Estimated by a model fitted to DFT

1. zinc-blende GaAs (F-43m), Te on As's site next to interstitial vanadium (V, which isn't a vacancy): surrogate HSE06 binding energy (positive if they attract) (Te_As(+1) + vanadium_i(0) → Te_As–vanadium_i(+1)) 0.15 eV
2. HfZrO4 (Pc), I on O's site next to Zr on Hf's site, an ordered alloy: surrogate HSE06 (remark: shallow levels aren't counted) transition level above valence band (+5/+3) 0.53 eV
3. α-Al2O3, Se_O-Be_i complex: estimated HSE06 (remark: shallow levels aren't counted) transition level above valence band (+2/0) 5.87 eV
4. cubic C (Fd-3m, cubic), Mn_i-O_i complex: ML-estimated HSE06 (remark: shallow levels aren't counted) transition level above valence band (0/-1) 3.55 eV
5. c-In2O3, Li_In-W_In complex: surrogate HSE06 binding energy (positive if they attract) (Fermi level at mid-gap) 2.56 eV
6. 3C-SiC (F-43m), Al on Si's site next to interstitial O: estimated HSE06 (remark: shallow levels aren't counted) transition level above valence band (+1/0) 0.27 eV
7. InP, W interstitial migration, +4 charge state: ML-predicted r2SCAN migration barrier 1.83 eV
8. tetragonal TiO2 (I41/amd, tetragonal), As interstitial migration, anatase, +1 charge state: surrogate HSE06 migration barrier 1.28 eV
9. Ge, V_Ge-Ni_i complex: ML-HSE06 (remark: shallow levels aren't counted) transition level above valence band (0/-1) 0.14 eV
10. orthorhombic NiSi (Pnma, orthorhombic), migration of the Y_Si–V_Si pair, orthorhombic: estimated r2SCAN migration barrier 2.07 eV
11. baddeleyite (ZrO2), F_O-W_Zr complex: surrogate HSE06 (remark: shallow levels aren't counted) transition level above valence band (+1/0) 4.5 eV
12. rhombohedral perovskite LaAlO3, Ta_La-Li_i complex: estimated HSE06 (remark: shallow levels aren't counted) transition level above valence band (0/-1) 4.94 eV
13. 2H-MoS2, Ga_Mo-Ni_i complex: ML-estimated HSE06 (remark: shallow levels aren't counted) transition level above valence band (0/-1) 0.11 eV
14. GaP, Ru interstitial migration, neutral: ML-estimated r2SCAN migration barrier 0.99 eV
15. diamond cubic Si (Fd-3m), interstitial F next to interstitial Si: surrogate HSE06 binding energy (positive if they attract) (F_i(-1) + Si_i(0) → F_i–Si_i(-1)) 1.66 eV
16. monoclinic InGaZnO4 (P2/m, monoclinic), Te_O-Ti_Zn complex, chemically ordered alloy: surrogate HSE06 (remark: shallow levels aren't counted) transition level above valence band (+6/+4) 0.01 eV